Surrogate-model predictions

{"formula": "film of P4/mmm potassium tetrachloropalladate(II) (100) on Cmc2₁ Cs₂Se₃(110)", "xc": "ML-estimated r2SCAN+rVV10", "interfacial work of separation [J/m^2]": 0.4}
{"formula": "film of Pm3̄m barium stannate (100) on P3̄m1 SrMg₂As₂(101̄1)", "xc": "ML-estimated r2SCAN+rVV10", "interfacial work of separation [J/m^2]": 1.88}
{"formula": "P4132 Ta3Al2C(100) on P4/nmm BaHCl(001)", "xc": "ML-estimated r2SCAN+rVV10", "remark": "this method failed a lab check: work of separation", "interfacial work of separation [J/m^2]": 0.66}
{"formula": "film of P6₃/mmc erbium(101̄0) on I4/mcm Cr₅B₃(001)", "xc": "ML-estimated r2SCAN+rVV10", "interfacial work of separation [J/m^2]": 4.1}
{"formula": "film of Pnma zirconium monogermanide (110) on R3̄m molybdenum diboride (101̄4)", "xc": "ML-estimated r2SCAN+rVV10", "interfacial work of separation [J/m^2]": 2.7}
{"formula": "film of P3̄m1 magnesium bromide (0001) on Pnnm calcium chloride (110)", "xc": "ML-estimated r2SCAN+rVV10", "interfacial work of separation [J/m^2]": 0.14}
{"formula": "Fm-3m LaMg3(110) on Pm-3m RuAl(110)", "xc": "ML-estimated r2SCAN+rVV10", "interfacial work of separation [J/m^2]": 3.08}
{"formula": "film of Fm3̄m aluminum(110) on P6₃/mmc technetium(101̄0)", "xc": "ML-estimated r2SCAN+rVV10", "interfacial work of separation [J/m^2]": 3.74}